Estimates, from a fitted model

# ML-estimated shear modulus [gigapascals]; ML-estimated volume per atom [Å³/atom]; ML-estimated formation enthalpy [eV atom⁻¹]; ML-estimated linear thermal expansion coefficient [10⁻⁶ K⁻¹]
AlCu6: 51, 12.22, -0.11, 15.8
CeTe1.85F0.1: 26.9, 30.4, -1.66, 16.1
tin ditelluride: 14.3, 31.5, -0.21, 14.6
gallium monoxide: 38.1, 14.67, -1.99, 7.7
Ba2CoRb2(SeO)2: 16.9, 26.6, -1.88, 18.8
Rb0.99Cs0.01F: 13.0, 22.7, -2.88, 30.5
Er15CdSi13: 59, 21.5, -0.82, 11.0
Ta0.97Nb0.03C0.98: 221, 10.98, -0.75, 6.9